| Compound | Space group | Functional | Maximum longitudinal piezoelectric strain coefficient [pC/N] |
|---|---|---|---|
| ordered Mg₀.₇₅Hg₀.₂₅Te | P4̄3m | ML-r²SCAN+rVV10 and r²SCAN | 4 |
| Bi₄Te₃O₃ | R3m | ML-r²SCAN+rVV10 and r²SCAN | 34 |
| NiSi₃P₄ | Pmn2₁ | ML-r²SCAN | 4 |
| Cs₃Ga₆H₁₂Se₄Cl | P6₃mc | ML-r²SCAN | 4 |
| ordered Sr₂Mg₀.₅Zn₀.₅WN₄ | P2₁ | ML-r²SCAN | 6 |
| MgSiAsP | I2₁2₁2₁ | ML-r²SCAN | 2 |
| CdBi₂Nb₂O₉ | Cmc2₁ | ML-r²SCAN | 62 |
| Sr₃HfV₂O₉ | C2 | ML-r²SCAN+U and HSE06 | 11 |